Output of a DFT surrogate for possibly hypothetical materials (not simulated directly)

Calculations on Fr2Zr(PO4)2 [#164] with ML-r²SCAN yield an incompressibility of 44.9 GPa.

Calculations on CaMgPt2Ge2 [#164] with ML-r²SCAN yield an incompressibility of 93 GPa.

With ML-r2SCAN+rVV10, we obtain for C14H11ClO2 [#2] an incompressibility of 12.4 GPa.

Calculations on Pb3TiO4 [P42/mbc] with ML-r2SCAN+U yield an incompressibility of 40.7 GPa.

Calculations on Zn2CdPb12Se18S9 [#75] with ML-r2SCAN+rVV10 yield an incompressibility of 41.4 GPa.

With ML-r²SCAN, we obtain for Mg14ZnBi [#187] an incompressibility of 41.7 GPa.

Calculations on In3Cu6Si10 [#166] with ML-r²SCAN yield an incompressibility of 100 GPa.

Calculations on ZrTa2Si6 [#21] with ML-r²SCAN yield an incompressibility of 176 GPa.

Calculations on Ge8Se7S [#9] with ML-r²SCAN yield an incompressibility of 22.6 GPa.

Calculations on LuCu2O4 [#22] with ML-r2SCAN+U yield an incompressibility of 171 GPa.

With ML-r2SCAN+U, we obtain for Ni3As2W2O14 [#167] an incompressibility of 141 GPa.

With ML-r²SCAN, we obtain for Ti7Mo2 [#12] an incompressibility of 130 GPa.

Calculations on Ag3SiO4 [#15] with ML-r²SCAN yield an incompressibility of 89 GPa.

Calculations on Mg2Zn3Cu3 [#82] with ML-r²SCAN yield an incompressibility of 90 GPa.

Calculations on InGa12Al3N16 [#217] with ML-r²SCAN yield an incompressibility of 193 GPa.

Calculations on Nd6Hf3Mg23Si4 [P4/mmm] with ML-r²SCAN yield an incompressibility of 50.6 GPa.